ML-r²SCAN predicts that orthorhombic Rb2PdIBr3 (Amm2, no. 38) has an ε∞ (r2SCAN) of 3.2.
ML-HSE gives monoclinic Ba2ThPb3S7 (Pm, no. 6) an electronic dielectric constant of 7.0.
ML-r²SCAN gives orthorhombic RbLiCe2S4 (Cmcm, no. 63) an ε∞ (r2SCAN) of 4.8.
ML-r2SCAN and r2SCAN+rVV10 predicts that Sb8Se3S9 (P-1) has an electronic dielectric constant of 12.
ML-HSE gives monoclinic RbNdTi3Pt3S14 (Cm, no. 8) an electronic dielectric constant of 8.0.
ML-HSE gives Na2MoO4 (Fddd) an electronic dielectric constant of 2.6.
ML-HSE gives tetragonal Mg2CdP2 (I-42d, no. 122) an electronic dielectric constant of 7.9.
ML-HSE gives SrGeV2O8 (C2/m) an electronic dielectric constant of 3.4.
ML-r2SCAN and r2SCAN+rVV10 gives rhombohedral K2Nd3Si4H3O12 (R3, no. 146) an electronic dielectric constant of 3.2.
ML-r²SCAN predicts that SrSn(BO3)2 (R-3) has an electronic dielectric constant of 3.0.
ML-r²SCAN gives monoclinic Bi2As6Se9S3 (P2/c, no. 13) an ε∞ (r2SCAN) of 14.
ML-r2SCAN0 predicts that monoclinic Sr2Hf3O8 (C2/m, no. 12) has an electronic dielectric constant of 3.2.
ML-r²SCAN predicts that orthorhombic K2BeH4 (Pnma, no. 62) has an electronic dielectric constant of 2.6.
ML-r²SCAN predicts that orthorhombic Cs2ReO3F3 (Cmc21, no. 36) has an ε∞ (r2SCAN) of 2.6.
ML-HSE06, on the structure from r2SCAN+U gives triclinic V2Zr2O7 (P-1, no. 2) an electronic dielectric constant of 4.8.
ML-HSE06, on the structure from r2SCAN+rVV10 predicts that rhombohedral Bi2TeSe2 (R-3m, no. 166) has an ion-clamped dielectric constant from the HSE06 hybrid functional of 19.